These calculated values have been blurred a little, so none is exact

Formula  Space group  Case  Functional  Remark  Result
beta-SiC  -  complex of one C atom in place of a host Si atom and one H atom in an interstitial position at nearest-neighbour separation  approximate HSE06  -  binding energy (attraction positive) for C_Si(0) + H_i(+1) + e⁻ → C_Si–H_i(0) 2.02 eV
wurtzite GaN  -  one Zn atom in place of a host Ga atom next to an extra Ga atom between lattice sites  approximate HSE06  Zn_Ga–Ga_i(+2) has rearranged away from the named sites; Zn_Ga–Ga_i(0) has rearranged away from the named sites  +2/0 level relative to the VBM 3.21 eV
wurtzite AlN  -  Sc substituting for Al next to substitutional Y on the Al sublattice  approximate HSE06  -  binding energy of the 0 complex 0.47 eV
monoclinic ZrO2  -  Ca on Zr's site next to Ta on Zr's site  approximate HSE06  -  energy lowering upon pairing, Ca_Zr(-2) + Ta_Zr(0) → Ca_Zr–Ta_Zr(-2) 0.11 eV
Hf0.5Zr0.5O2 in hafnia's polar orthorhombic form, with Hf and Zr in alternate (001) planes  -  tantalum substituting for hafnium paired with a hydrogen atom at an interstitial site  approximate HSE06  -  -1/-2 charge-state transition energy above the VBM 5.01 eV
Si  Fd-3m  +1 state of interstitial Na, diamond-cubic  approximate HSE06  -  energy barrier for diffusion (excluding formation) (in all three dimensions) 1.29 eV
monoclinic HfO2  P21/c  In_Hf-S_O pair  approximate HSE06  In_Hf–S_O(+7) may not be converged; In_Hf–S_O(+5) can rearrange into a lower defect; In_Hf–S_O(+5) may not be converged; a level of In_Hf–S_O may be missing  E(+7/+5) − E_VBM 0.39 eV
monoclinic Ga2O3  -  Ge on Ga's site next to Ti on Ga's site  approximate HSE06  -  binding energy (positive if they attract) (between neutral defects) 0.54 eV
α-Al2O3  -  nearest-neighbour configuration of substitutional Hf on the Al site and Hf substituting for Al  approximate HSE06  -  energy of the 0/-1 transition below the conduction band bottom 0.84 eV
zircon, ZrSiO4  -  F on the O site paired with a O vacancy in charge state +1  approximate r2SCAN  At the highest saddle the closed shell isn't the lowest electronic state  migration barrier (in all three dimensions) 4.01 eV
beta-Si3N4  -  nearest-neighbor pair of Mg at a Si site and substitutional B on the Si sublattice  approximate HSE06  -  reaction energy gain for B_Si(-1) + Mg_Si(-2) → B_Si–Mg_Si(-3) -1.05 eV